Estimated by a model fitted to DFT

ML-estimated r²SCAN+rVV10 gives P63/mmc CrSb(10-10) on R-3m Cs2O(10-14) (remark: this method failed a lab check: work of separation) an ideal work of separation of 0.83 J m⁻².
ML-estimated r²SCAN+rVV10 predicts that a trigonal GeO₂(101̄0)/orthorhombic Ca₂SnO₄(010) stack has an ideal work of separation of 2.62 J m⁻².
ML-estimated r²SCAN+rVV10 predicts that a tetragonal TiH₂(101)/orthorhombic BaB₂Se₆(001) stack (remark: this method failed a lab check: work of separation) has an ideal work of separation of 0.41 J m⁻².
ML-estimated r²SCAN+rVV10 predicts that a tetragonal Hf₂Si(001)/cubic CaSe(100) stack (remark: this method failed a lab check: work of separation) has an ideal work of separation of 1.24 J m⁻².